Sn2Zn2AsP3 (space group C2, no. 5), Al replacing Sn
functional: ML-r²SCAN with HSE06 band edges
remark: further charges may be stable
trap level E_t − E_v (+/0): 0.01 eV

a-Si–As–Sb–Se–S (29 at.% Si, 7 at.% As, 7 at.% Sb, 23 at.% Se and 34 at.% S)
functional: ML-r²SCAN+D3
remark: a learned potential made the glass
formation energy per atom: -0.40 eV/atom

SRO (SrRuO3) (space group Pnma, no. 62), neutral Ru vacancy, under ruthenium-rich conditions
functional: ML-DFT (r2SCAN)
energy of formation: 1.47 eV

LaBa4O4 (space group I4/m, no. 87)
functional: ML-hybrid DFT (HSE06)
predicted energy band gap: 0.00 eV